Surrogate-model predictions for materials that may not exist (not first-principles results)

We ran ML-r2SCAN+rVV10 on Ca(111) in contact with TiSi₂(111) (C54 type) (remark: this method failed a lab check) and found that its separation work is 1.99 J m-2. When Pb(001) on Ti-ended Ti2SnC(0001) (211 MAX structure) is calculated with ML-r2SCAN+rVV10 (remark: this method failed a lab check), the separation work is 2.67 J m-2. We ran ML-r2SCAN+rVV10 on CuPd(110) in contact with zircon-structured YPO₄(100) (remark: this method failed a lab check) and found that its separation work is 0.85 J m-2. We ran ML-r2SCAN+rVV10 on Au(001) in contact with fluorite-structured CaF₂(110) (remark: this method failed a lab check) and found that its separation work is 0.49 J m-2. We ran ML-r2SCAN+rVV10 on Pt(001) in contact with fluorite-structured CaF₂(110) (remark: this method failed a lab check) and found that its separation work is 0.61 J m-2. We ran ML-r2SCAN+rVV10 on Au(111) in contact with Fe2P-structured Pd₂Si(101̄1) (remark: this method failed a lab check) and found that its separation work is 2.29 J m-2. We ran ML-r2SCAN+rVV10 on Ta(110) in contact with B-terminated aluminium diboride-structured ZrB₂(0001) (remark: this method failed a lab check) and found that its separation work is 6.59 J m-2. We ran ML-r2SCAN+rVV10 on TiN(001) on WO3(001) (monoclinic tungsten trioxide structure) (remark: this method failed a lab check) and found that its separation work is 1.32 J m-2. We ran ML-r2SCAN+rVV10 on Na(110) on ZnO(11−20) (wurtzite structure) (remark: this method failed a lab check) and found that its separation work is 1.00 J m-2. When Pb(111) in contact with bismite-structured Bi₂O₃(1̄01) is calculated with ML-r2SCAN+rVV10 (remark: this method failed a lab check), the separation work is 0.40 J m-2. When CoAl(110) in contact with fluorite-structured BaF₂(111) is calculated with ML-r2SCAN+rVV10 (remark: this method failed a lab check), the separation work is 0.53 J m-2. We ran ML-r2SCAN+rVV10 on Cr(110) in contact with rock salt-structured CaO(001) (remark: this method failed a lab check) and found that its separation work is 1.06 J m-2. We ran ML-r2SCAN+rVV10 on Pt(111) in contact with Ca-terminated orthorhombic perovskite-structured CaZrO₃(010) (remark: this method failed a lab check) and found that its separation work is 1.33 J m-2. When Mg(0001) in contact with bixbyite-structured Y₂O₃(110) is calculated with ML-r2SCAN+rVV10 (remark: this method failed a lab check), the separation work is 0.89 J m-2. We ran ML-r2SCAN+rVV10 on CuZn(110) in contact with Sr-terminated cubic perovskite-structured SrVO₃(001) (remark: this method failed a lab check) and found that its separation work is 0.97 J m-2. When TiN(001) on WO2(100) (tugarinovite structure) is calculated with ML-r2SCAN+rVV10 (remark: this method failed a lab check), the separation work is 1.64 J m-2.